HfTi4C5 in I4/mmm by ML-r²SCAN => bulk modulus B 258 GPa
K6InTe4Br in P6_3mc by ML-r2SCAN+rVV10 => hole eff. mass 2.20 m_0
HfC on SiGe(110) by ML-r²SCAN => interfacial energy 1.06 J m⁻²
AgZn2GaO2S2 in Pc by ML-r2SCAN+rVV10 => average lattice thermal conductivity κL at 300 K without isotope scattering (Boltzmann transport equation, r2SCAN) 2.05 W m-1 K-1
monolayer SnS2 on Ta2Se by ML-r2SCAN+rVV10 => rigid work of separation 0.38 J m⁻²
GePS in P2_1/c, P_S–S_P double antisite, charge: 0 by ML-r²SCAN => energy cost of swapping two nearby atoms 1.06 eV
monolayer WSi2N4 contacted by Ru(10-10) by ML-r2SCAN+rVV10 => rigid work of separation 0.61 J m⁻²
LaIrAs3 in I4mm, As_Ir–Ir_As double antisite, charge: 0 by ML-r²SCAN => energy cost of swapping two nearby atoms 2.38 eV
BaNdAlO4 in P2_12_12_1 by ML-r²SCAN => hole eff. mass 3.8 m_0
CaNi2SnSi in P4/nmm by ML-r²SCAN => bulk modulus B 104 GPa
BaLa2ZnO5 in I4/mcm, point defect Cl_O by ML-r2SCAN with HSE06 band edges (remark: further charges may be stable) => (0/+1) donor level above the valence band 4.53 eV
MgPtTe in F-43m, (100) facet by ML-r²SCAN => work function Φ 4.22 eV
In0.9375Ga0.0625As0.9375Sb0.0625/In0.6875Ga0.3125As0.5625Sb0.4375 on InAs(110) by ML-HSE06 with spin–orbit coupling (remark: this method failed a lab check) => ΔEv (first layer relative to the second layer) -0.31 eV
LiBaAu in Pnma, (102) facet by ML-r²SCAN => E_surf 0.50 J m⁻²
Sr2CaWO6 in P21/c, interstitial Co by an ML model of the study of a defect (r2SCAN, against HSE06's band edges) (remark: further charges may be stable) => defect formation energy at mid-gap under the most favorable growth conditions 1.39 eV
Cr3Au/amorphous HfO2 interface by ML-r²SCAN (remark: a learned potential made the glass) => unrelaxed work of adhesion 1.90 J m⁻²